This document contains no calculations or measurements, only machine-learned estimates of what each named method would give. Some random noise has been added.

With ML-estimated DFT-HSE06, the stepwise interstitial binding energy for the complex formed when the Ti_i defect joins a monovacancy with three Mg substituted in its first shell in Ge (germanium) (remark: all defects neutral) is 2.4 eV.
Using ML-estimated DFT-HSE06, we find that the binding energy (positive = bound) for neutral defects for a vacancy of Si next to Co on Ge's site in zinc-blende SiGe (F-43m, an ordered alloy) is 1.4 eV.
According to ML-estimated DFT-HSE06, the binding energy (neutral pair from neutral constituents, positive if bound) for a pair made of Sc replacing Ge and Sc replacing Si in zinc-blende SiGe (chemically ordered alloy) equals about 2.29 eV.
In the ML-estimated DFT-HSE06 description of the V_{Ge}-Ca_{Ge} associate in diamond-cubic germanium (Fd-3m), the binding energy Eb for neutral defects (energy released on pairing) is about 2.3 eV.
ML-estimated DFT-HSE06 puts the interstitial trapping energy for a complex of one vacancy and two Se on adjoining lattice sites in Si-I with an interstitial S atom attached (remark: all defects neutral) at 3.8 eV.
